Neural-network predictions for materials that may not exist.

ML-r2SCAN+rVV10 with HSE06 band edges gives a BaSrTi2O6(100) [perovskite (110)]/AgGaS2(101) stack an E_v(BaSrTi2O6) - E_v(AgGaS2) of -1.94 eV.
ML-r2SCAN+rVV10 with HSE06 band edges predicts that the SnO monolayer/Pt(111) interface (remark: this method failed a lab check) has an electron barrier height of 1.79 eV.